Learned estimates of DFT results for known or invented materials (not simulated directly)

Within ML-r2SCAN+rVV10 with HSE06 band edges, Bi_i in RbNaTlBi in R3m, no. 160 (remark: further charges may be stable) is found to have an acceptor ionization energy (0/-1) of 0.3 eV. V_P in LiAlGe2P4 in I-4, no. 82 was studied in ML-r2SCAN with HSE06 band edges (remark: further charges may be stable), where its (+1/0) charge transition level above the VBM equals 0.6 eV. Within ML-HSE06+SOC, the interface of InP with In0.8125Ga0.1875P on Ge(001) (remark: this method failed a lab check) is found to have a valence band offset of InP with respect to In0.8125Ga0.1875P of 0.1 eV. CdHf6N4 in Cmcm, no. 63 was studied in ML-r2SCAN, where its predicted energy band gap equals 0.0 eV. RbC4N5 in P21/c, no. 14 was studied in ML-r2SCAN, where its electronic part of the relative permittivity (εel) equals 2.4. δ-europium disilicate in Pnma, no. 62 was studied in ML-HSE06, where its electronic part of the relative permittivity (εel) equals 3.1. Within ML-r2SCAN, NbMn2 in P-3m1, no. 164 is found to have a bulk resistivity at room temperature of 107 μΩ cm. Sc2CuAgSbTe in Pnma was studied in ML-r2SCAN, where its plasma frequency ωp equals 2.2 eV.